Estimates, from a fitted model

Columns: ML-estimated atomic volume [Å³ per atom]; ML-estimated θ_D [K]
CsBeSb: 32.4 205
C7H5Br2O2Ti: 14.06 222
GaAs4Br4: 30.8 147
Sb2CI14: 42.5 95.4
SnH10C3OCl3: 13.17 194
CuFeS1.88Se0.12: 18.35 299
NH15: 10.11 205
Na0.5Li0.5H3Se2O6: 11.60 317